Estimates, from a fitted model

# ML-estimated bulk modulus [gigapascals]; ML-estimated formation enthalpy [eV atom⁻¹]; ML-estimated room-temperature thermal conductivity [W/(cm K)]; ML-estimated average volume per atom [Å³]; ML-estimated temperature of fusion [K]
MgHg2As2 = 54 -0.19 0.012 22.8 833
GdMn4Al8 = 101 -0.34 0.14 15.46 1562
CaBa3Si2O8 = 92 -3.40 0.023 14.96 2043
Pd0.99Tl0.01H = 156 -0.09 0.34 8.49 1073
Au0.89Ni0.11 = 170 0.03 1.1 16.27 1196
Ba2Eu3Fe10As10 = 59 -0.64 0.021 19.42 1528
Y2Tl = 59 -0.46 0.054 27.8 1661
platinum monohydride = 215 0.09 0.45 8.83 1032
Sr2FeRuO6 = 153 -2.26 0.039 12.15 1850
KC4O2I2H3S = 10.8 -0.47 0.011 17.81 527
Hf2C = 162 -0.84 0.31 16.17 2995
Li2Ru0.4Ce0.6Se3 = 41.1 -1.33 0.012 21.5 1146
CrSbTe = 48.7 -0.25 0.050 24.5 1163
CeGeO4 = 171 -2.84 0.080 12.67 1779
Ba2LaBi2 = 35.3 -1.07 0.008 39.3 1650
sodium tribromide = 10.9 -0.96 0.0060 30.8 431
Co5Si3 = 208 -0.45 0.13 11.12 1584
Pm-3m SrLiF3 = 79 -3.82 0.036 11.65 1239
TiN0.192Nb0.768 = 158 -0.41 0.14 16.15 1885
Zn0.08Cu0.92MoO3F2 = 59 -1.97 0.019 13.10 1053
monoclinic Cu2BiO4 (C2) = 102 -0.95 0.023 12.04 1202
PrGe4P12 = 53 -0.29 0.038 19.76 1059
Eu0.05Sr0.95Pd = 47.1 -0.59 0.15 26.8 1224
Sr3Ge2Co2 = 40.1 -0.42 0.019 26.3 1224